Rough figures, taken from calculations and perturbed at random

approximate HSE06 gives Sn replacing a Hf atom next to W substituting for Hf in m-HfO2 a transition level above valence band (-2/-3) of 5.34 eV. approximate HSE06 gives the S_N-Zr_Al pair in wurtzite AlN a ε(+1/0) referenced to the valence band edge of 4.61 eV. approximate HSE06 gives Ca at a Zr site next to Nb substituting for Zr in monoclinic ZrO2 [P21/c] (remark: the host may rearrange around Ca_Zr(0)) a binding energy for all-neutral constituents of 2.39 eV. approximate HSE06 predicts that the H_i-O_i pair in bixbyite Y2O3 has a transition level above valence band (+2/+1) of 0.69 eV. approximate HSE06 predicts that a complex of a C_Si substitution and a F interstitial in 4H-SiC [P63mc] (remark: the host may rearrange around C_Si–F_i(+1); C_Si–F_i can rearrange into a lower defect) has a +1/-1 level, VBM-referenced of 1.25 eV. approximate HSE06 predicts that a complex of Al at a Zn site and N at an O site in crystalline InGaZnO4, with Ga and Zn ordered in rows has a charge-conserving binding energy for Al_Zn(+1) + N_O(0) → Al_Zn–N_O(+1) of 0.15 eV. approximate HSE06 predicts that a complex of Zn on the Ga sublattice and an interstitial H atom at nearest-neighbour separation in zinc-blende GaSb has a complex binding energy, Zn_Ga(-1) + H_i(+1) → Zn_Ga–H_i(0) of 0.9 eV. approximate r2SCAN gives Ni migration by the interstitial mechanism in GaAs [F-43m] (zinc-blende, charge +1, unpaired electrons: 1) a migration enthalpy (in all three dimensions) of 0.28 eV. approximate HSE06 predicts that In on Cd's site next to a vacancy of Te in zinc-blende CdTe [F-43m] has a ε(+1/-1) above the valence band maximum of 1.16 eV. approximate HSE06 predicts that one F atom in an interstitial position and a single Sb atom replacing Si side by side in diamond cubic Si [Fd-3m] has a binding energy for all-neutral constituents of 1.2 eV. approximate r2SCAN gives the Au_Ag-V_Ag pair in Ag [Fm-3m] (fcc) a migration barrier (in all three dimensions) of 0.74 eV. approximate HSE06 predicts that a nearest-neighbor pair of Zr on the Si site and Mg replacing a Si atom in α-quartz SiO2 has a fixed-charge binding energy (q = -2) of -0.07 eV. approximate HSE06 gives interstitial Sn in the +2 charge state in zinc-blende ZnS (remark: In r2SCAN a form with the displaced host atom further from the guest, or the host further rearranged, lies up to 0.2 eV below the lowest compact form) a migration barrier (in all three dimensions) of 0.41 eV. approximate HSE06 gives a nearest-neighbor pair of silicon in place of one boron atom and a Be_B substitution in zinc-blende BAs a stabilization energy of the pair in Be_B(-1) + Si_B(+1) → Be_B–Si_B(0) of 0.77 eV. approximate HSE06 predicts that the Ti_Ga-Zn_Ga complex in beta-Ga2O3 [C2/m] has a fixed-charge binding energy for Ti_Ga(+1) + Zn_Ga(-1) → Ti_Ga–Zn_Ga(0) of 0.25 eV. approximate HSE06 predicts that interstitial Sb diffusion in HfZrO4 [Pc] (ordered ferroelectric, charge +5) (remark: The r2SCAN search in the smaller supercell gave a path whose top lies 0.3 eV above this path's highest saddle in that same cell; In r2SCAN the search met a form with two or more host atoms on other elements' sites, 2.4 eV under the path's top) has a migration barrier (within the (0 1 0) plane) of 2.64 eV. approximate HSE06 predicts that C on O's site next to Sn on In's site in bixbyite In2O3 (remark: at or just beyond a band edge in HSE06) has a 0/-1 ionization level above the VBM of 2.48 eV. approximate HSE06 gives the magnesium vacancy beside substitutional titanium on the magnesium sublattice in rock-salt MgO a transition level for -1/-2 relative to the VBM of 6.05 eV. approximate HSE06 gives Y on La's site next to interstitial O in hexagonal La2O3 (remark: a level of Y_La(-1) may be missing) a binding energy (positive if they attract) (Fermi level at the conduction band's bottom) of -0.09 eV. approximate HSE06 predicts that the V_Al-H_i complex in rhombohedral LaAlO3 (remark: the host may rearrange around v_Al–H_i(+1)) has a binding energy (positive if they attract) (v_Al(0) + H_i(+1) → v_Al–H_i(+1)) of 1.62 eV. approximate HSE06 gives iron substituting for titanium paired with a V_O vacancy in tetragonal SrTiO3 [I4/mcm] (remark: sensitive to the host's soft mode; the perfect host can distort, which the reference lacks) a complex binding energy for total charge +4 of 0.42 eV. approximate HSE06 gives P on Si's site next to a vacancy of Hf in zircon-type HfSiO4 (remark: P_Si–v_Hf can rearrange into a lower defect) a E(-1/-3) − E_VBM of 1.97 eV. approximate r2SCAN predicts that mobile interstitial S with charge 0 in ZnSe (zinc-blende) has a kinetic barrier to long-range diffusion (in all three dimensions) of 0.61 eV. approximate HSE06 predicts that the Se_P-Se_P complex in zinc-blende InP [F-43m] has a binding energy in the neutral charge state of -0.29 eV. approximate HSE06 predicts that Ag interstitial in the +1 charge state in SnO2 [P42/mnm] (rutile) has an energy barrier for diffusion (excluding formation) (along [0 0 1]) of 0.06 eV. approximate HSE06 predicts that Mg replacing a Si atom next to O at a N site in β-Si3N4 (remark: the host may rearrange around Mg_Si–O_N(-3)) has a E(-1/-3) − E_VBM of 5.23 eV. approximate HSE06 predicts that one Ge atom in place of a host Ga atom paired with substitutional C on the Ga site at nearest-neighbour distance in wurtzite GaN has a complex binding energy, C_Ga(+1) + Ge_Ga(+1) → C_Ga–Ge_Ga(+2) of -0.14 eV. approximate HSE06 gives a Si atom occupying a Ga site beside a N_P substitution in cubic GaP a charge-conserving binding energy for N_P(0) + Si_Ga(+1) + 2 e⁻ → N_P–Si_Ga(-1) of 0.96 eV. approximate r2SCAN gives the +4 state of interstitial Ti in Y3Al5O12 (garnet) (remark: In r2SCAN a form with the displaced host atom further from the guest, or the host further rearranged, lies up to 0.2 eV below the lowest compact form) a migration barrier (in all three dimensions) of 1.17 eV. approximate r2SCAN predicts that the 0 state of Ge_i in fluorite CaF2 has a rate-limiting migration barrier (in all three dimensions) of 0.54 eV. approximate r2SCAN gives vacancy-mediated Si_Ti (V_Ti partner) in rock-salt TiC (remark: The C atoms round a vacancy of Ti can bond to each other in many ways, of which a search meets only some) a diffusion barrier (in all three dimensions) of 5.31 eV. approximate HSE06 gives the O_N-S_N pair in cubic BN a +2/0 level relative to the VBM of 4 eV.